According to ML-r²SCAN, TiFeGe(30-31) (space group P-62m, #189) has a surface energy σ of 2.00 J/m^2.
At the ML-r²SCAN level, ZnInSbTe(11-20) (space group R3m, #160) shows a surface energy σ of 0.37 J/m^2.
According to ML-r²SCAN, C16H14OS (space group Pc, #7) has an optical permittivity ε_opt of 3.09.
At the ML-r²SCAN level, amorphous Si-Ni-Y (34 at.% Ni and 21 at.% Y, balance Si) (remark: a learned potential made the glass) shows a density of 5.42 g cm⁻³.
At the ML-r2SCAN+rVV10 level, Al2As3(111) (space group Fdd2, #43) shows a surface energy σ of 0.60 J/m^2.
According to ML-r2SCAN+rVV10 with HSE06 band edges, β-BeO2H2(101) covered by hexagonal Ti(10-11) (remark: this method failed a lab check) has an electron injection barrier of 1.99 eV.
At the ML-r²SCAN level, W4Zn3Cu(211) (space group Im-3m, #229) shows an E_vac − E_F of 4.49 eV.
At the ML-r2SCAN+rVV10 level, Sr3CaO(111) (space group Pm-3m, #221) shows a surface energy σ of 0.58 J/m^2.